Estimates for ideal, clean interfaces

ML-estimated r2SCAN+rVV10 predicts that Ru5Si3(010) (Pbam) with a MgAu(111) (Pm-3m) overlayer has a separation work of 2.9 J/m2.
ML-estimated r2SCAN+rVV10 predicts that SrSb2O6(11-20) (P-31m) with a Ti8C5(0001) (R-3m) overlayer (remark: this method failed a lab check: work of separation) has a separation work of 5.2 J/m2.
ML-estimated r2SCAN+rVV10 gives Al(111) on top of CaO(001) (remark: this method failed a lab check: a work of adhesion's change between two substrates) an ideal work of separation (W_sep) of 0.9 J/m2.
ML-estimated r2SCAN+rVV10 gives ZrGe2(010) (Cmcm) with a NdHg(111) (Pm-3m) overlayer a separation work of 2.3 J/m2.
ML-estimated r2SCAN+rVV10 predicts that Cmmm Nb5B6(010) on Pm-3m TbZn(100) has a separation work of 3.7 J/m2.
ML-estimated r2SCAN+rVV10 gives TbNiSb(110) (F-43m) with a NiAs(10-10) (P6_3/mmc) overlayer (remark: this method failed a lab check: work of separation) a separation work of 1.8 J/m2.
ML-estimated r2SCAN+rVV10 gives P4/mmm NbRu(111) on Pnma Cr3C2(001) a separation work of 4.6 J/m2.
ML-estimated r2SCAN+rVV10 predicts that NaYS2(0001) (R-3m) with a MoTe2(0001) (P6_3/mmc) overlayer has a separation work of 0.3 J/m2.
ML-estimated r2SCAN+rVV10 gives GeSb2Te4(0001) (R-3m) with a Hf3Al3C5(0001) (P6_3/mmc) overlayer (remark: this method failed a lab check: work of separation) a separation work of 1.6 J/m2.
ML-estimated r2SCAN+rVV10 predicts that YPd3(110) (Pm-3m) with a Zr2InN(10-10) (P6_3/mmc) overlayer has a separation work of 2.4 J/m2.
ML-estimated r2SCAN+rVV10 gives HgIn(11-20) (R-3m) with a SrGa4(112) (I4/mmm) overlayer a separation work of 1.2 J/m2.
ML-estimated r2SCAN+rVV10 gives ScB2(0001) (P6/mmm) with a CaTi2O4(021) (Cmcm) overlayer a separation work of 4.5 J/m2.
ML-estimated r2SCAN+rVV10 gives HfSi2(021) (Cmcm) with a FeNi3(110) (Pm-3m) overlayer a separation work of 4.3 J/m2.
ML-estimated r2SCAN+rVV10 gives BiGaO3(100) (Pcca) with an Al2Ge2O7(11-1) (C2/c) overlayer a separation work of 1.3 J/m2.
ML-estimated r2SCAN+rVV10 predicts that Zn(0001) on top of Ni2Si(100) (remark: this method has passed no lab check, and failed one on pairs that react) has an ideal work of separation (W_sep) of 2.6 J/m2.
ML-estimated r2SCAN+rVV10 predicts that La(111) on top of TiSi-terminated Ti5Si3(10−11) (remark: this method has passed no lab check, and failed one on pairs that react) has an ideal work of separation (W_sep) of 2.6 J/m2.